Estimated by a model fitted to DFT

surrogate r²SCAN+rVV10 predicts that the orthorhombic LaScO3 (100)/orthorhombic GdScO3 (100) interface has an interface separation energy of 3.15 J m-2. surrogate r²SCAN+rVV10 predicts that the tetragonal Ta2Ni (110)/hexagonal Zr2InN (0001) interface has an interface separation energy of 4.5 J m-2. surrogate r²SCAN+rVV10 predicts that P21/m ZrTe3(10-1) on Pnma Sb2S3(100) (remark: this method failed a lab check: work of separation) has an interface separation energy of 0.44 J m-2. surrogate r²SCAN+rVV10 predicts that the TaN (10-11) [P-62m]/cubic MgPd (110) interface has an interface separation energy of 2.36 J m-2. surrogate r²SCAN+rVV10 predicts that Cu (001) in contact with delafossite-structured PtCoO2 (11−20) (remark: this method has passed no lab check, and failed one on pairs that react) has a work of interfacial separation per unit area of 2.34 J m-2. surrogate r²SCAN+rVV10 gives the cubic BN (111)B/rhombohedral NdAlO3 (0001) interface an interface separation energy of 2.68 J m-2. surrogate r²SCAN+rVV10 predicts that Ni (111) in contact with rock salt-structured SrO (001) (remark: this method failed a lab check: a work of adhesion's change between two substrates) has a work of interfacial separation per unit area of 1.13 J m-2. surrogate r²SCAN+rVV10 gives the cubic TiIr3 (100)/cubic SrO (100) interface (remark: this method failed a lab check: work of separation) an interface separation energy of 1.07 J m-2.